Estimates from a network trained on simulations for materials that may not exist (not first-principles results)

ML-DFT (r2SCAN) run on Mn5FeNi6 (P1, No. 1) finished: largest spin moment within a sphere = 3.63 μB
ML-DFT (r2SCAN) run on CuCoRhGa (F-43m) finished: largest spin moment within a sphere = 1.81 μB
ML-r²SCAN+U run on Ir5Mn3O16 (Cm, No. 8) finished: largest spin moment within a sphere = 2.92 μB
ML-DFT (r2SCAN) run on La3Mn2N5 (Immm, No. 71) finished: largest spin moment within a sphere = 2.99 μB
ML-r²SCAN+U run on Sr4Co3MoO12 (P1, No. 1) finished: largest spin moment within a sphere = 2.70 μB
ML-r²SCAN+U+rVV10 run on NiWSiO6 (P1, No. 1) finished: largest spin moment within a sphere = 1.69 μB
ML-r²SCAN+U+rVV10 run on B2H6CoO6 (P2_1/c, No. 14) finished: largest spin moment within a sphere = 2.67 μB
ML-r²SCAN+U run on Cu2Fe2Sn4O13 (P2_1/m, No. 11) finished: largest spin moment within a sphere = 3.95 μB
ML-DFT (r2SCAN) run on NbCuNi7Pd4Ru7 (P-4m2) finished: largest spin moment within a sphere = 0.73 μB
ML-DFT (r2SCAN) run on BaRuO4 (Pbcm, No. 57) finished: largest spin moment within a sphere = 0.77 μB
ML-r²SCAN+U run on Bi2AlRuS8 (Cmmm, No. 65) finished: largest spin moment within a sphere = 0.62 μB
ML-DFT (r2SCAN) run on CoMo4PdPt (I-4m2, No. 119) finished: largest spin moment within a sphere = 1.77 μB